Calculated results with some random noise added

crystal	system	theory	complex binding energy for total charge -3 [eV]
monoclinic HfO2	nearest-neighbor pair of Lu in place of one Hf atom and substitutional Ca on the Hf sublattice	approximate HSE06	-0.5